ML estimates for possibly hypothetical materials:

ML-r2SCAN+rVV10 run on hexagonal tantalum diboride (0001)/cubic aluminum phosphide (111)A stack, coincidence cell 2 (remark: this method failed a lab check) finished: work per unit area to separate the interface into two free surfaces = 3.21 J/m2
ML-r2SCAN+rVV10 run on Im-3m Na(110) on Pm-3m SrTiO3(110) (remark: this method failed a lab check) finished: work per unit area to separate the interface into two free surfaces = 1.01 J/m2
ML-r2SCAN+rVV10 run on tetragonal zinc tin phosphide (100)/trigonal CaMg2As2 (0001) stack (remark: this method failed a lab check) finished: work per unit area to separate the interface into two free surfaces = 0.72 J/m2
ML-r2SCAN+rVV10 run on half-Heusler yttrium platinum antimonide (100)/hexagonal molybdenum diselenide (0001) stack, coincidence cell 2 (remark: this method failed a lab check) finished: work per unit area to separate the interface into two free surfaces = 0.64 J/m2
ML-r2SCAN+rVV10 run on perovskite neodymium scandate (001)/cubic germanium (111) stack, coincidence cell 2 (remark: this method failed a lab check) finished: work per unit area to separate the interface into two free surfaces = 1.32 J/m2
ML-r2SCAN+rVV10 run on B2 TbMg (110)/cubic cadmium sulfide (100) stack (remark: this method failed a lab check) finished: work per unit area to separate the interface into two free surfaces = 2.50 J/m2
ML-r2SCAN+rVV10 run on β-BaB2O4 (11-20)/orthorhombic neodymium oxide (010) stack (remark: this method failed a lab check) finished: work per unit area to separate the interface into two free surfaces = 1.31 J/m2
ML-r2SCAN+rVV10 run on Pm-3m PrCd(110) on Fm-3m NbC(100) (remark: this method failed a lab check) finished: work per unit area to separate the interface into two free surfaces = 1.99 J/m2
ML-r2SCAN+rVV10 run on WC-type zirconium monotelluride (11-20)/cubic gallium nitride (110) stack (remark: this method failed a lab check) finished: work per unit area to separate the interface into two free surfaces = 1.86 J/m2
ML-r2SCAN+rVV10 run on hexagonal chromium disilicide (10-10)/cubic lanthanum monosulfide (100) stack, coincidence cell 2 (remark: this method failed a lab check) finished: work per unit area to separate the interface into two free surfaces = 2.03 J/m2
ML-r2SCAN+rVV10 run on cubic Mo3Ga (100)/orthorhombic barium metasilicate (001) stack (remark: this method failed a lab check) finished: work per unit area to separate the interface into two free surfaces = 1.16 J/m2
ML-r2SCAN+rVV10 run on P-1 In4Sn3O12(001) on R-3m AgInO2(11-20) (remark: this method failed a lab check) finished: work per unit area to separate the interface into two free surfaces = 1.47 J/m2